# Surrogate-model predictions for materials that may not exist

When amorphous Si0.74Y0.14Al0.12OxNy (N/(N+O) = 0.14) is calculated with ML-r²SCAN+rVV10 (remark: a learned potential made the glass), the modulus of elasticity is 96 GPa.
We ran ML-r²SCAN+rVV10 on amorphous Si0.89Y0.11O1.945 (remark: a learned potential made the glass) and found that its modulus of elasticity is 68 GPa.
When amorphous In52Zn34Sn14 oxide is calculated with ML-r²SCAN+rVV10 (remark: a learned potential made the glass), the modulus of elasticity is 108 GPa.
We ran ML-r2SCAN on amorphous Fe82B13Zr5 (remark: a learned potential made the glass; the modulus is about 15% above a fully relaxed glass's) and found that its modulus of elasticity is 151 GPa.
We ran ML-r²SCAN+rVV10 on amorphous Co66N21Si13 (ρ = 2.592 g/cm³) (remark: a learned potential made the glass) and found that its modulus of elasticity is 220 GPa.
We ran ML-r²SCAN+rVV10 on amorphous Ge0.82Sn0.18O2 (remark: a learned potential made the glass) and found that its modulus of elasticity is 51.9 GPa.
We ran ML-r²SCAN+rVV10 on amorphous Si0.8Al0.12Ge0.08O1.94 (remark: a learned potential made the glass) and found that its modulus of elasticity is 68 GPa.
We ran ML-r2SCAN on Fe86Na5Ni7Y2 glass (remark: a learned potential made the glass; the modulus is about 15% above a fully relaxed glass's) and found that its modulus of elasticity is 119 GPa.
We ran ML-r2SCAN on Co31Fe38Nb14P17 glass (remark: a learned potential made the glass; the modulus is about 15% above a fully relaxed glass's) and found that its modulus of elasticity is 157 GPa.
We ran ML-r²SCAN+rVV10 on amorphous Y50Al50 oxynitride with 25% N (remark: a learned potential made the glass) and found that its modulus of elasticity is 127 GPa.
We ran ML-r²SCAN+rVV10 on amorphous P27S73 (remark: a learned potential made the glass) and found that its modulus of elasticity is 11.8 GPa.
When amorphous Sn52Al48 oxide is calculated with ML-r²SCAN+rVV10 (remark: a learned potential made the glass), the modulus of elasticity is 150 GPa.
We ran ML-r²SCAN+rVV10 on amorphous Se76Si19Te5 (remark: a learned potential made the glass) and found that its modulus of elasticity is 12.0 GPa.
When amorphous B73N27 (ρ = 2.359 g/cm³) is calculated with ML-r²SCAN+rVV10 (remark: a learned potential made the glass), the modulus of elasticity is 288 GPa.
When amorphous Ge32H43N25 at 2.154 g/cm³ is calculated with ML-r²SCAN+rVV10 (remark: a learned potential made the glass), the modulus of elasticity is 82 GPa.
We ran ML-r²SCAN+rVV10 on amorphous Ti0.42Bi0.38La0.11Ba0.09O1.665 (remark: a learned potential made the glass) and found that its modulus of elasticity is 67 GPa.